Machine-learning estimates, not calculations

| formula | theory | remark | W_sep [J m-2] |
|---|---|---|---|
| Pm-3m HoTl(110) on Pm-3m LaSn3(110) | surrogate r2SCAN+rVV10 | - | 1.8 |
| B2 TmTl (110) on top of pyrochlore Lu2Sn2O7 (110) | surrogate r2SCAN+rVV10 | this method failed a lab check: work of separation | 2.77 |
| Pm-3m YAg(100) on Pm-3m PdCu3(110) | surrogate r2SCAN+rVV10 | - | 4.1 |
| cubic V3Sb (100) on top of cubic Ta3Al2C (100) | surrogate r2SCAN+rVV10 | - | 4.6 |
| trigonal NiTe2 (0001) on top of cubic TiIr3 (100) | surrogate r2SCAN+rVV10 | - | 2.72 |
| Immm Ti3B4(001) on R-3m RbLaS2(10-14) | surrogate r2SCAN+rVV10 | this method failed a lab check: work of separation | 0.93 |
| tetragonal Hf5Te4 (100) on top of tetragonal BiOF (001) | surrogate r2SCAN+rVV10 | this method failed a lab check: work of separation | 0.66 |
| body-centered cubic Ta (110) on top of tetragonal ZrH2 (112) | surrogate r2SCAN+rVV10 | - | 2.92 |